{"formula": "amorphous O0.35Si0.33Ge0.32", "xc": "ML-r2SCAN with HSE06's shift", "remark": "a learned potential made the glass; this method failed a lab check", "predicted optical gap E_opt from Tauc extrapolation [eV]": 2.07}
{"formula": "potassium magnesium zirconium fluoride (KMgZrF7)", "sg": "No. 63", "xc": "ML-r2SCAN", "effective mass of electrons [m_0]": 13.7}
{"formula": "copper vanadium oxide (Cu3V4O12)", "sg": "No. 8", "xc": "ML-r2SCAN+U", "plasma frequency [eV]": 0.66}
{"formula": "calcium magnesium chromium oxide (Ca2MgCrO6)", "sg": "No. 2", "case": "Cr_Mg–Mg_Cr double antisite, charge: 0", "xc": "ML-r2SCAN+U", "antisite pair formation energy (nearby sites) [eV]": 1.27}
{"formula": "thallium yttrium telluride (TlYTe3)", "sg": "No. 63", "case": "Te vacancy defect (VTe)", "xc": "ML-DD-RSH-CAM", "remark": "further charges may be stable", "(+/0) level relative to the valence band maximum [eV]": 0.39}
{"formula": "O in Al at 650 K", "xc": "ML-r2SCAN", "grain-boundary segregation free energy ΔG_seg [eV]": -0.31}
{"formula": "SiS2", "sg": "No. 72", "case": "Si-site Al (AlSi), in the growth that favours it most", "xc": "ML-r2SCAN+rVV10 with HSE06 band edges", "remark": "further charges may be stable", "energy of defect formation with the Fermi level at the gap centre [eV]": 0.22}
{"formula": "YIr2(110) [Fd-3m]/iron platinum (101) [P4/mmm]", "xc": "ML-r2SCAN+rVV10", "remark": "this method failed a lab check", "ideal work of separation (W_sep) [J m⁻²]": 4.09}
{"formula": "Zr2MnZn3 intermetallic", "sg": "No. 13", "xc": "ML-r2SCAN", "predicted band gap E_g [eV]": 0.00}
{"formula": "LiZrIrSn intermetallic", "sg": "No. 216", "xc": "ML-r2SCAN", "effective mass of electrons [m_0]": 1.50}
{"formula": "amorphous Zn0.72Ga0.2Mg0.08O1.1", "xc": "ML-r2SCAN+rVV10", "remark": "a learned potential made the glass", "energy of formation [eV atom⁻¹]": -1.74}
{"formula": "magnesium platinum carbide (Mg3Pt5C)", "sg": "No. 26", "case": "(013) face", "xc": "ML-r2SCAN", "surface formation energy [J m⁻²]": 1.47}
{"formula": "strontium palladium rhodium arsenide (SrPdRhAs2)", "sg": "No. 14", "case": "(10-2) face", "xc": "ML-r2SCAN+rVV10", "work function [eV]": 3.81}
{"formula": "beryllium aluminate (100) [Pnma] grown on gallium arsenide (110) [F-43m]", "xc": "ML-r2SCAN+rVV10 with HSE06 band edges", "VBO (film − the substrate) [eV]": -2.99}
{"formula": "potassium lithium tin telluride (KLiSn2Te3)", "sg": "No. 186", "xc": "ML-r2SCAN+rVV10", "effective mass of electrons [m_0]": 0.30}
{"formula": "BeSnO3", "sg": "Pm-3m", "case": "(210) surface, from the bulk band edges", "xc": "ML-r2SCAN", "ionisation energy [eV]": 7.01}
{"formula": "Ti3Rh5/germanium(100) contact", "xc": "ML-r2SCAN with HSE06 band edges", "remark": "this method failed a lab check", "electron injection barrier [eV]": 0.55}
{"formula": "SrV3NSe4", "sg": "No. 51", "xc": "ML-r2SCAN", "predicted band gap E_g [eV]": 0.00}
{"formula": "InxGa1−xAs (x = 0.5)–In0.4375Ga0.5625As0.25P0.75 heterointerface, coherently strained to (001)-oriented InP", "xc": "ML-HSE06 with spin–orbit coupling", "remark": "this method failed a lab check", "VBO (first layer − the second layer) [eV]": 0.15}
{"formula": "chromium(110)/lanthanum oxyorthosilicate (−101) (X1 oxyorthosilicate structure)", "xc": "ML-r2SCAN+rVV10", "remark": "this method failed a lab check", "separation work [J m⁻²]": 1.46}
{"formula": "titanium hafnium phosphide (Ti5Hf2P8)", "sg": "No. 63", "case": "(130) face", "xc": "ML-r2SCAN", "work function [eV]": 4.29}
{"formula": "Ba15Ni3Hg2O20", "sg": "Cm", "xc": "ML-HSE06", "predicted band gap E_g [eV]": 2.80}
{"formula": "monolayer bismuth telluride/hafnium nitride (100)", "xc": "ML-r2SCAN+rVV10 with HSE06 band edges", "remark": "this method failed a lab check", "electron injection barrier [eV]": -0.89}
{"formula": "silver magnesium aluminum oxide (AgMg2AlO4)", "sg": "No. 121", "case": "Vac_Ag migration, ion charge: 1, path: the easiest", "xc": "ML-r2SCAN on a learned potential's paths", "E_mig [eV]": 0.80}